# Neural-network predictions for possibly hypothetical materials (not calculations)

We ran ML-r²SCAN on Nb12Zn3Ti in Pmmm and found that its (ρλ)_max (worst transport axis) is 15.0 ×10⁻¹⁶ Ω m².

We ran ML-r²SCAN on Zr<sub>4</sub>IrSi<sub>4</sub> in C2/m and found that its (ρλ)_max (worst transport axis) is 25.1 ×10⁻¹⁶ Ω m².

When Sr3Ca5La2Zn5Pd5 in R3m is calculated with ML-r²SCAN+rVV10, the (ρλ)_max (worst transport axis) is 33.0 ×10⁻¹⁶ Ω m².

We ran ML-r²SCAN+rVV10 on CuTa<sub>6</sub>S<sub>6</sub> in C2/m and found that its (ρλ)_max (worst transport axis) is 98 ×10⁻¹⁶ Ω m².

We ran ML-r²SCAN on MgMnSi<sub>4</sub> in Pbam and found that its (ρλ)_max (worst transport axis) is 57 ×10⁻¹⁶ Ω m².

When La<sub>2</sub>MnPt<sub>6</sub>B in R-3m is calculated with ML-r²SCAN, the (ρλ)_max (worst transport axis) is 35.9 ×10⁻¹⁶ Ω m².

When RbTi<sub>13</sub>N<sub>14</sub> in I222 is calculated with ML-r²SCAN, the (ρλ)_max (worst transport axis) is 53 ×10⁻¹⁶ Ω m².

We ran ML-r²SCAN on Ag2PbTe3 in P-3m1 and found that its (ρλ)_max (worst transport axis) is 20.7 ×10⁻¹⁶ Ω m².

We ran ML-r²SCAN on MgPd<sub>3</sub>Pt<sub>6</sub>Rh<sub>2</sub> in P6<sub>3</sub>mc and found that its (ρλ)_max (worst transport axis) is 15.2 ×10⁻¹⁶ Ω m².

When HfNbGeC in P-3m1 is calculated with ML-r²SCAN, the (ρλ)_max (worst transport axis) is 26.0 ×10⁻¹⁶ Ω m².

We ran ML-r²SCAN+rVV10 on La<sub>6</sub>PdBi<sub>5</sub> in C2/m and found that its (ρλ)_max (worst transport axis) is 69 ×10⁻¹⁶ Ω m².

When Nb<sub>2</sub>Be<sub>3</sub>Al in P6<sub>3</sub>/mmc is calculated with ML-r²SCAN, the (ρλ)_max (worst transport axis) is 19.8 ×10⁻¹⁶ Ω m².

We ran ML-r²SCAN on VCr<sub>2</sub>S in Cmcm and found that its (ρλ)_max (worst transport axis) is 35.8 ×10⁻¹⁶ Ω m².

We ran ML-r²SCAN on HfLaCTe in P6<sub>3</sub>mc and found that its (ρλ)_max (worst transport axis) is 73 ×10⁻¹⁶ Ω m².

We ran ML-r²SCAN on Hf<sub>8</sub>SiAg<sub>2</sub>Pd<sub>2</sub>Ru<sub>10</sub> in Pmma and found that its (ρλ)_max (worst transport axis) is 58 ×10⁻¹⁶ Ω m².

We ran ML-r²SCAN on Y<sub>6</sub>MgPd<sub>5</sub> in P6/mmm and found that its (ρλ)_max (worst transport axis) is 21.3 ×10⁻¹⁶ Ω m².

We ran ML-r²SCAN on Ca<sub>2</sub>Sc<sub>10</sub>Zn<sub>2</sub>In<sub>16</sub>Pt<sub>7</sub> in P-6m2 and found that its (ρλ)_max (worst transport axis) is 52 ×10⁻¹⁶ Ω m².

When La<sub>16</sub>CuSn<sub>3</sub>Au<sub>4</sub> in P4/mmm is calculated with ML-r²SCAN, the (ρλ)_max (worst transport axis) is 38.8 ×10⁻¹⁶ Ω m².

When La<sub>8</sub>Ir<sub>3</sub>Pd<sub>4</sub>Pt<sub>6</sub>Au<sub>6</sub> in P-1 is calculated with ML-r²SCAN, the (ρλ)_max (worst transport axis) is 43.4 ×10⁻¹⁶ Ω m².

When La<sub>12</sub>Hf<sub>3</sub>Cu<sub>3</sub>As<sub>16</sub> in I-4m2 is calculated with ML-r²SCAN+rVV10, the (ρλ)_max (worst transport axis) is 139 ×10⁻¹⁶ Ω m².

We ran ML-r²SCAN on HfRhGa<sub>2</sub> in P4/mmm and found that its (ρλ)_max (worst transport axis) is 14.2 ×10⁻¹⁶ Ω m².

We ran ML-r²SCAN on Rh<sub>2</sub>HfAl in Cmcm and found that its (ρλ)_max (worst transport axis) is 44.3 ×10⁻¹⁶ Ω m².

When TlAg<sub>5</sub>Te<sub>4</sub>Au<sub>3</sub>S<sub>6</sub> in P6<sub>3</sub>/m is calculated with ML-r²SCAN+rVV10, the (ρλ)_max (worst transport axis) is 107 ×10⁻¹⁶ Ω m².

When RuRh<sub>4</sub>Pt<sub>3</sub> in Imm2 is calculated with ML-r²SCAN, the (ρλ)_max (worst transport axis) is 7.4 ×10⁻¹⁶ Ω m².